Estimates, from a fitted model

For each compound: ML-estimated band gap [eV]; ML-estimated melting point [K]; ML-estimated enthalpy of formation ΔH_f [eV atom⁻¹]; ML-estimated thermal conductivity [W/(m K)]; ML-estimated static permittivity
Eu₁.₈₅Zn₀.₁₅O₃: 3.83 2230 -3.30 3.2 17.4
SrCdGeSe₄: 2.45 1166 -1.02 0.80 11.0
Ca₀.₆Mn₁.₄GeO₄: 3.52 1618 -2.32 2.5 10.9
RbEr₂SbS₇: 2.16 1181 -1.36 0.8 13.4
KC₀.₂Ti₁.₈BiO₆: 3.34 1288 -2.55 1.3 82
Ba₂Sb₁.₇₂Bi₀.₂₈Se₅: 1.13 1152 -1.17 0.48 45.3
Ga₀.₂CuIn₀.₈Se₂: 1.10 1200 -0.53 3.4 11.8
RbIn₃As₂Se₂: 1.18 1144 -0.63 1.5 12.0
BaCdSi₀.₉Sn₀.₁Se₄ (Ama2, no. 40): 2.84 1274 -1.18 0.68 10.2
PdPt₂S₄: 0.75 1228 -0.39 10 14.4
YPdSb₀.₀₅Bi₀.₉₅: 0.09 1636 -1.04 2.4 22.6
R-3m AgSeSbO: 1.17 1014 -0.65 0.65 110
SmScSe₃: 1.18 1684 -2.03 1.2 21.4
Sb₂Pb₂S₅ (P2₁, no. 4): 1.48 917 -0.40 0.77 71
Ga6S7: 2.63 1267 -1.03 5.9 9.3
Zn₃Ca₀.₂Ba₀.₈Se₄ (F-43m, no. 216): 2.59 1472 -1.19 1.1 10.9
GdZn₃P₃: 0.71 1531 -0.75 3.4 19.7
La₂GeCuO₆: 2.06 1919 -2.74 3.1 19.8
Zn₀.₈₃Cu₀.₁₇O: 2.79 1813 -1.63 9 9.1
Sn₀.₉₉Al₀.₀₂Ga₀.₀₂Te₀.₉₄S₀.₀₆: 0.35 906 -0.31 1.2 111
LiCaAs: 1.79 1606 -1.16 4.2 15.9
Ba₀.₉Rb₀.₁SeS₂: 2.29 1000 -1.25 0.9 11.2
LaInS0.9Te2.1: 1.05 1225 -1.25 0.70 19.3
SrCa3Co8As2O20: 1.70 1592 -1.89 3.2 12.0